Machine-learning estimates, not calculations

α-quartz SiO2, Al_Si-V_Si pair
functional: estimated HSE06
stabilization energy of the pair in Al_Si(-1) + v_Si(-4) → Al_Si–v_Si(-5): -2.17 eV